According to ML-r²SCAN, La2S3 (space group #164) (calculated at 300 K) has a 100 × τ_4ph⁻¹/τ_total⁻¹ for heat-carrying modes of 9.1.